Approximate values from a learned model for real and hypothetical materials (not simulated directly)

BaCa2Y6O12 (P-6); ML-r²SCAN; polaron binding energy for electrons: 211 meV
NbVCu2Si4 (P4mm); ML-r²SCAN; net magnetization: 0.013 T
Sn3Mo2O9 (Pnma); ML-r2SCAN and HSE06; electronic polarizability αe: 29.6 Å³ per formula unit
PoNiO3 (R3, no. 146); ML-HSE06; magnetic moment: 0.000 μB/atom